Machine-learning estimates, not calculations

Within surrogate HSE06, In on Hf's site next to interstitial Li in HfO2 (Pca21) (remark: shallow levels aren't counted) is found to have a charge-state transition level (0/+1) referenced to the VBM of 0.44 eV.